compound, space group, case, method, remark, result
BaMn2Al2, "P-6m2, hexagonal", "neutral vacant Mn site, Mn-rich", ML-r²SCAN, -, formation enthalpy 0.86 eV
"Sr3Au–Al2O3 interface, with 2 interfacial O atoms per nm²", -, -, ML-r²SCAN, a learned potential made the glass, unrelaxed work of adhesion 2.33 J m-2